Compound; Functional; Remark; Work of separation [J/m²]
hexagonal BN(0001)/cubic PbSe(100) interface; ML-r2SCAN+rVV10; this method failed a lab check; 0.3
cubic LaN(100)/cubic Cu₃Au(110) interface; ML-r2SCAN+rVV10; this method failed a lab check; 1.9
tetragonal Zr₂Ni(101)/InSe(0001) [P6₃/mmc] interface; ML-r2SCAN+rVV10; this method failed a lab check; 2.1
Pm-3m ZrRh3(111) on Fm-3m SrTe(100); ML-r2SCAN+rVV10; this method failed a lab check; 1.5
α-Tl(101̄1)/hexagonal Ru(0001) interface; ML-r2SCAN+rVV10; this method failed a lab check; 2.4
body-centered cubic V(100)/rutile-type IrO₂(100) interface; ML-r2SCAN+rVV10; this method failed a lab check; 6.5
Im-3m Fe(110) on Fm-3m LaSe(100); ML-r2SCAN+rVV10; this method failed a lab check; 2.0
α-CaF₂(111)/tetragonal CuGaS₂(101) interface; ML-r2SCAN+rVV10; this method failed a lab check; 0.4
P6422 TaSi2(10-10) on F-43m BN(110); ML-r2SCAN+rVV10; this method failed a lab check; 1.7
orthorhombic SnS(100)/cubic BaSnO₃(100) interface; ML-r2SCAN+rVV10; this method failed a lab check; 1.0
hexagonal Re(0001)/tetragonal WSi₂(110) interface; ML-r2SCAN+rVV10; this method failed a lab check; 5.5
cubic KMgF₃(100)/orthorhombic CsCuO(110) interface; ML-r2SCAN+rVV10; this method failed a lab check; 0.5
chalcopyrite MgGeP₂(100)/cubic SrTiO₃(100) interface; ML-r2SCAN+rVV10; this method failed a lab check; 1.2
Fm-3m HoAs(100) on Fm-3m Al(111); ML-r2SCAN+rVV10; this method failed a lab check; 1.2
Fm-3m SrTe(100) on F-43m AlSb(110); ML-r2SCAN+rVV10; this method failed a lab check; 0.3
I4/mmm Pt2Si(100) on I-42m Zr3GeO8(101); ML-r2SCAN+rVV10; this method failed a lab check; 1.4
face-centered cubic Pt(111)/tetragonal CuGaS₂(101) interface; ML-r2SCAN+rVV10; this method failed a lab check; 1.8
tetragonal Sn(100)/CaMg₂P₂(0001) [P3̄m1] interface; ML-r2SCAN+rVV10; this method failed a lab check; 0.7
orthorhombic ZrPtGe(100)/cubic ZrC(100) interface; ML-r2SCAN+rVV10; this method failed a lab check; 3.1
cubic SrTl(110)/SiO₂(101) [P4₁2₁2] interface, coincidence cell 2; ML-r2SCAN+rVV10; this method failed a lab check; 2.5
tetragonal NbP(001)/tetragonal Zr₃Si(110) interface; ML-r2SCAN+rVV10; this method failed a lab check; 4.3
trigonal AlPO₄(0001)/trigonal Se(101̄0) interface; ML-r2SCAN+rVV10; this method failed a lab check; 0.5
orthorhombic Ag₂BaSnS₄(001)/cubic AlAs(110) interface; ML-r2SCAN+rVV10; this method failed a lab check; 0.6
Pm-3m ThRh3(110) on I41/amd TiO2(101); ML-r2SCAN+rVV10; this method failed a lab check; 1.9
orthorhombic FeB(110)/tetragonal SrHBr(001) interface; ML-r2SCAN+rVV10; this method failed a lab check; 0.4
B3 BeTe(110)/cubic CoCr₂O₄(110) interface; ML-r2SCAN+rVV10; this method failed a lab check; 1.7
Pm-3m YZn(111) on Pmn21 Cu2CdSiSe4(010); ML-r2SCAN+rVV10; this method failed a lab check; 2.2
MgCu2-type HfMo₂(100)/D03 LaMg₃(100) interface; ML-r2SCAN+rVV10; this method failed a lab check; 3.1
tetragonal ThOTe(001)/trigonal Ge₂As₂Te₅(0001) interface; ML-r2SCAN+rVV10; this method failed a lab check; 0.3
C49 HfGe₂(010)/tetragonal Ba₂SnO₄(001) interface, coincidence cell 2; ML-r2SCAN+rVV10; this method failed a lab check; 1.0
Fm-3m BaTe(100) on R-3c AlF3(10-14), fit 2; ML-r2SCAN+rVV10; this method failed a lab check; 0.7
I41/amd Sn(110) on C2/c MgGeO3(110); ML-r2SCAN+rVV10; this method failed a lab check; 0.5